Estimated by a model fitted to DFT

Q: What does ML-r²SCAN+rVV10 give for the Ni(001)–ζ-Fe2N-type Mo2C(101) interface (remark: this method has passed no lab check, and failed one on pairs that react)?
A: The work of separation W_sep is 4.26 J m⁻².

Task: estimate the ML-r²SCAN+rVV10 result for the Au(111)–scheelite-type CaMoO4(112) interface (remark: this method failed a lab check: a work of adhesion's change between two substrates).
Answer: work of separation W_sep 0.45 J m⁻²

Q: What does ML-r²SCAN+rVV10 give for P42/mnm RuO2(100) on Fm-3m HfN(100)?
A: The work of separation W_sep is 3.42 J m⁻².

Task: estimate the ML-r²SCAN+rVV10 result for P3121 IrGe4(0001) on P6/mmm MgB2(10-10).
Answer: work of separation W_sep 2.68 J m⁻²

Q: What does ML-r²SCAN+rVV10 give for I4/mmm WSi2(001) on I41/amd Sn(101)?
A: The work of separation W_sep is 1.68 J m⁻².

Q: What does ML-r²SCAN+rVV10 give for GdNbO4(010) on a ZnGa2S4(100) substrate?
A: The work of separation W_sep is 0.47 J m⁻².

Task: estimate the ML-r²SCAN+rVV10 result for BaZrO3(100) on a ZnIn2Te4(100) substrate.
Answer: work of separation W_sep 0.39 J m⁻²

Q: What does ML-r²SCAN+rVV10 give for NbB2(10-11) on a ZrH2(101) substrate?
A: The work of separation W_sep is 2.79 J m⁻².

Q: What does ML-r²SCAN+rVV10 give for P4/nmm InBi(001) on Pm-3m PbTiO3(100) (remark: this method failed a lab check: work of separation)?
A: The work of separation W_sep is 0.43 J m⁻².

Q: What does ML-r²SCAN+rVV10 give for I41/amd Sn(110) on P6/mmm SrAg5(10-10)?
A: The work of separation W_sep is 1.61 J m⁻².

Q: What does ML-r²SCAN+rVV10 give for P63/mmc NbSe2(0001) on F-43m SiC(110) (remark: this method failed a lab check: work of separation)?
A: The work of separation W_sep is 0.71 J m⁻².

Task: estimate the ML-r²SCAN+rVV10 result for GdAlO3(100) on a rhombohedral Ga2O3(01-12) substrate.
Answer: work of separation W_sep 1.75 J m⁻²

Q: What does ML-r²SCAN+rVV10 give for the Ir(001)–molybdenum disilicide-type MoSi2(001) interface (remark: this method has passed no lab check, and failed one on pairs that react)?
A: The work of separation W_sep is 5.36 J m⁻².

Task: estimate the ML-r²SCAN+rVV10 result for Ti3InN(111) on a WC(11-20) substrate.
Answer: work of separation W_sep 5.61 J m⁻²

Task: estimate the ML-r²SCAN+rVV10 result for R-3m GaGeTe(0001) on I4/mmm Ba2ZrS4(001).
Answer: work of separation W_sep 0.28 J m⁻²

Task: estimate the ML-r²SCAN+rVV10 result for ZrSiSe(001) on a PrAlO3(01-12) substrate (remark: this method failed a lab check: work of separation).
Answer: work of separation W_sep 0.71 J m⁻²

Q: What does ML-r²SCAN+rVV10 give for InP(110) on a Sr2Ta2O7(010) substrate?
A: The work of separation W_sep is 0.8 J m⁻².

Task: estimate the ML-r²SCAN+rVV10 result for the RuAl(110)–anti-anatase-type Mo2N(001) interface (remark: this method has passed no lab check, and failed one on pairs that react).
Answer: work of separation W_sep 3.77 J m⁻²

Task: estimate the ML-r²SCAN+rVV10 result for MoB2(10-14) on a CdGeAs2(100) substrate (remark: this method failed a lab check: work of separation).
Answer: work of separation W_sep 1.68 J m⁻²

Task: estimate the ML-r²SCAN+rVV10 result for AlB2(10-11) on a NaInSe2(10-14) substrate (remark: this method failed a lab check: work of separation).
Answer: work of separation W_sep 0.79 J m⁻²

Task: estimate the ML-r²SCAN+rVV10 result for SrMg2As2(0001) on a GaSb(111)A substrate.
Answer: work of separation W_sep 0.92 J m⁻²

Q: What does ML-r²SCAN+rVV10 give for TiSi2(001) (Cmcm) on a MgWO4(010) substrate (remark: this method failed a lab check: work of separation)?
A: The work of separation W_sep is 0.64 J m⁻².

Task: estimate the ML-r²SCAN+rVV10 result for TaNi2(112) on a TaN(11-20) (P-62m) substrate.
Answer: work of separation W_sep 3.37 J m⁻²

Q: What does ML-r²SCAN+rVV10 give for Fm-3m LaTe(100) on Pm-3m Sc3InN(111)?
A: The work of separation W_sep is 1.4 J m⁻².